# A fitted model's guesses for materials that may not exist (not simulated directly)

Formula; Symmetry; Functional; Result
KInO2; R-3m; ML-r2SCAN; ν of the strongest IR band 302 cm⁻¹
Rb4Nb9O16; Cmme; ML-r2SCAN; electronic DOS at the Fermi energy 0.18 per eV per atom